Na2Er2O7B2 (space group P21/c, No. 14), T = 300 K by ML-r2SCAN meta-GGA → lattice contribution to thermal conductivity in the isotopically pure limit 1.89 W/m-K
InZrLaO5 (space group C2/c, No. 15) by ML-r2SCAN meta-GGA (remark: without LO-TO splitting) → highest-frequency Γ mode without LO–TO splitting 724 cm^-1